{"compound": "Hf6NbMo2", "space_group": "P-3m1", "method": "ML-r2SCAN", "absorption of a small sphere in water (700 to 1350 nm) [μm²/μm³]": 4.81}
{"compound": "ErCo2W3O12F3", "space_group": "R3m", "method": "ML-HSE06", "remark": "4f levels left out", "estimated least direct gap with spin-orbit coupling [eV]": 3.52}